Values estimated by a neural network:

## GaAlAs2 (P-4m2), Al and Ga on each other's sites, charge: 0
ML-r2SCAN meta-GGA results
formation energy of a pair of neighbouring anti-site defects: -0.02 eV

## InMg$_{2}$Sc (Fm-3m), In and Sc on each other's sites, charge: 0
ML-r2SCAN meta-GGA results
formation energy of a pair of neighbouring anti-site defects: 1.43 eV

## Ru$_{4}$GeSi$_{7}$ (P-1), Ge and Si on each other's sites, charge: 0
ML-r2SCAN meta-GGA results
formation energy of a pair of neighbouring anti-site defects: -0.02 eV

## B$_{18}$H$_{16}$S$_{2}$ (P2$_{1}$/c), B and H on each other's sites, charge: 0
ML-r²SCAN+rVV10 results
formation energy of a pair of neighbouring anti-site defects: 1.81 eV

## Ca$_{6}$Ba$_{11}$O$_{3}$ (I4/mcm), Ba and Ca on each other's sites, charge: 0
ML-r2SCAN meta-GGA results
formation energy of a pair of neighbouring anti-site defects: 0.00 eV

## Pd$_{2}$SrGe (R-3m), Pd and Sr on each other's sites, charge: 0
ML-r2SCAN meta-GGA results
formation energy of a pair of neighbouring anti-site defects: 3.61 eV

## W$_{12}$TcSc$_{3}$ (P-3m1), Tc and W on each other's sites, charge: 0
ML-r2SCAN meta-GGA results
formation energy of a pair of neighbouring anti-site defects: -0.42 eV

## NbCrInO$_{7}$ (P-1), Cr and O on each other's sites, charge: 0
ML-r²SCAN+rVV10 results
formation energy of a pair of neighbouring anti-site defects: 7.66 eV

## ZnCdSi$_{3}$O$_{8}$ (P-1), Cd and Zn on each other's sites, charge: 0
ML-r2SCAN meta-GGA results
formation energy of a pair of neighbouring anti-site defects: 0.69 eV

## FeInSi (Pnma), In and Fe on each other's sites, charge: 0
ML-r2SCAN meta-GGA results
formation energy of a pair of neighbouring anti-site defects: 1.90 eV

## NbTaO$_{5}$ (P2$_{1}$/c), Ta and Nb on each other's sites, charge: 0
ML-r2SCAN meta-GGA results
formation energy of a pair of neighbouring anti-site defects: -0.03 eV

## TaNb5Pt2 (P-4m2), Ta and Pt on each other's sites, charge: 0
ML-r2SCAN meta-GGA results
formation energy of a pair of neighbouring anti-site defects: 0.32 eV

## Zr$_{2}$Ba$_{3}$Te$_{3}$P$_{4}$O$_{23}$ (C2/m), Ba and Zr on each other's sites, charge: 0
ML-r2SCAN meta-GGA results
formation energy of a pair of neighbouring anti-site defects: 3.41 eV

## GaRh$_{4}$Sr$_{2}$Sb$_{3}$ (P-4m2), Ga and Rh on each other's sites, charge: 0
ML-r2SCAN meta-GGA results
formation energy of a pair of neighbouring anti-site defects: 1.16 eV

## Ru3TiO8 (Immm), Ti and Ru on each other's sites, charge: 0
ML-r2SCAN meta-GGA results
formation energy of a pair of neighbouring anti-site defects: -0.06 eV

## ZrLiGe (C2), Li and Zr on each other's sites, charge: 0
ML-r2SCAN meta-GGA results
formation energy of a pair of neighbouring anti-site defects: 1.01 eV

## Pd$_{2}$Zr (I4/mmm), Pd and Zr on each other's sites, charge: 0
ML-r2SCAN meta-GGA results
formation energy of a pair of neighbouring anti-site defects: 1.95 eV

## HfO2 (P42/mnm), Hf and O on each other's sites, charge: 0
ML-r2SCAN meta-GGA results
formation energy of a pair of neighbouring anti-site defects: 12.44 eV

## Cr4C3N (R-3m), C and N on each other's sites, charge: 0
ML-r2SCAN meta-GGA results
formation energy of a pair of neighbouring anti-site defects: -0.14 eV

## MoW$_{7}$S$_{16}$ (P-6m2), Mo and W on each other's sites, charge: 0
ML-r²SCAN+rVV10 results
formation energy of a pair of neighbouring anti-site defects: -0.09 eV

## PtScGe$_{2}$As$_{5}$ (P1), Sc and Pt on each other's sites, charge: 0
ML-r²SCAN+rVV10 results
formation energy of a pair of neighbouring anti-site defects: 1.78 eV

## CoMn (P4/mmm), Mn and Co on each other's sites, charge: 0
ML-r2SCAN meta-GGA results
formation energy of a pair of neighbouring anti-site defects: 0.92 eV

## ThY$_{3}$Sb$_{4}$ (Cmmm), Th and Y on each other's sites, charge: 0
ML-r²SCAN+rVV10 results
formation energy of a pair of neighbouring anti-site defects: 0.05 eV

## FeYbB$_{4}$ (Pbam), B and Fe on each other's sites, charge: 0
ML-r2SCAN meta-GGA results
formation energy of a pair of neighbouring anti-site defects: 3.91 eV

## Cr4Sb11 (P-1), Sb and Cr on each other's sites, charge: 0
ML-r2SCAN meta-GGA results
formation energy of a pair of neighbouring anti-site defects: 2.46 eV

## CaP2N4 (P21), N and P on each other's sites, charge: 0
ML-r2SCAN meta-GGA results
formation energy of a pair of neighbouring anti-site defects: 9.30 eV

## NaCdSi$_{4}$Bi$_{3}$O$_{15}$ (P3), Cd and Bi on each other's sites, charge: 0
ML-r2SCAN meta-GGA results
formation energy of a pair of neighbouring anti-site defects: 0.55 eV

## GaLa2Sn (P4/mmm), Sn and La on each other's sites, charge: 0
ML-r2SCAN meta-GGA results
formation energy of a pair of neighbouring anti-site defects: 2.06 eV

## CrMoO5 (P4/n), Mo and Cr on each other's sites, charge: 0
ML-r²SCAN+U+rVV10 results
formation energy of a pair of neighbouring anti-site defects: 0.69 eV

## Sn$_{2}$Co$_{2}$Hf (I4/mmm), Co and Sn on each other's sites, charge: 0
ML-r2SCAN meta-GGA results
formation energy of a pair of neighbouring anti-site defects: 2.03 eV

## BiIn3S6 (P21/m), Bi and In on each other's sites, charge: 0
ML-r²SCAN+rVV10 results
formation energy of a pair of neighbouring anti-site defects: 0.72 eV

## GaIn$_{2}$LaCa$_{6}$O$_{11}$ (Pcca), La and Ga on each other's sites, charge: 0
ML-r2SCAN meta-GGA results
formation energy of a pair of neighbouring anti-site defects: 2.15 eV